Surrogate-model predictions

| Crystal | Space group | System | Theory | Activation energy for migration [eV] |
|---|---|---|---|---|
| SiC | F-43m | migration of interstitial magnesium, 3C, charge 0 | ML-r2SCAN | 2.04 |